These calculated values have been blurred a little, so none is exact

crystal; symmetry; system; functional; remark; result
monoclinic HfO2; P21/c; Mg_Hf substitution beside Lu at a Hf site; approximate HSE06; "the host may rearrange around Lu_Hf–Mg_Hf(+2); the host may rearrange around Mg_Hf(+1)"; binding energy (attraction positive) for Lu_Hf(+1) + Mg_Hf(+1) → Lu_Hf–Mg_Hf(+2) 0.11 eV
molybdenite (MoS2); P63/mmc; one Nb atom in place of a host Mo atom in the first coordination shell of the H_i defect; approximate HSE06; -; binding energy with pair and constituents neutral 1.1 eV
HfZrO4; Pc; W occupying one Hf site adjacent to a single Zr vacancy, an ordered alloy; approximate HSE06; "some electrons of W_Hf–v_Zr(-7) may be the host's own; W_Hf–v_Zr(-7) may not be converged; a level of W_Hf–v_Zr may be missing"; -4/-7 level relative to the VBM 5.78 eV
ZrO2; -; interstitial Au atom with charge -1, monoclinic; approximate r2SCAN; The r2SCAN search in 96 sites also met a path whose top is at only about 1.3 eV; rate-limiting migration barrier (within the (1 0 0) plane) 2 eV